README: all listed values are machine-learned estimates of what the stated method would give and should not be cited as calculations or measurements. Some random noise has been added.

The ML-predicted HSE06 functional places the incremental interstitial binding energy for one Ru atom in an interstitial position held at a vacancy with four C on neighbouring lattice sites in Si (Fd-3m) (remark: all defects neutral) at 1.1 eV.
Method: ML-predicted HSE06; property: full dissociation energy (cost of separating the cluster into a vacancy and individual dopants, all neutral); structure: the vacancy-dopant cluster Al3BiV in silicon; value: 5.1 eV.
Entry for the 1NN complex of one F atom in place of a host Ge atom with an extra Co atom between lattice sites in Ge (Fd-3m): ML-predicted HSE06 pair binding energy (energy of the isolated neutral defects minus that of the neutral pair) = about 1.8 eV.
Here the pair stabilization energy (energy saved by combining two neutral defects into a neutral complex) for one Be atom in place of a host Si atom next to Na on a host lattice site in silicon is given by ML-predicted HSE06 as 1.88 eV.
The ML-predicted HSE06 data give the neutral-state binding energy for the Ni-on-Ge substitution and Co at an interstitial site side by side in Ge as about 1.53 eV.
As for the Sb2V complex in Ge after capturing the W interstitial, the interstitial detachment energy (cost of moving the added interstitial far from the cluster, all species neutral) with ML-predicted HSE06 comes out at 2.3 eV.
Our ML-predicted HSE06 estimate of the total binding energy (neutral cluster relative to all its separate neutral parts, positive if bound) for the dopant-decorated vacancy Ga2As2V in Si is 6.56 eV.
Going by ML-predicted HSE06, the defect binding energy (pair and separate parts all uncharged, positive means bound) for a substitutional Nb atom directly beside Al on a host lattice site in silicon should be about 0.63 eV.
For germanium with a single Li atom replacing Ge sitting right next to Ba substituting for Ge, ML-predicted HSE06 gives the pair dissociation energy (energy needed to split the neutral pair into isolated neutral defects) as about 2.6 eV.
When a complex of a single Pd interstitial and a substitutional La atom at nearest-neighbour separation in silicon is treated with ML-predicted HSE06, the pairing energy (isolated neutral defects minus neutral pair, positive if bound) is 2.62 eV.
The short answer is that the ML-predicted HSE06 binding energy (separated minus paired, all defects neutral) for silicon containing the N-on-Si substitution and an extra Co atom between lattice sites as nearest neighbours is 1.8 eV.
Density functional theory with ML-predicted HSE06 puts the capture energy (drop in energy on adding one neutral interstitial to the neutral cluster) for Cr at an interstitial site bound to a vacant site bordered by three Te in substitutional positions in silicon at 1.20 eV.
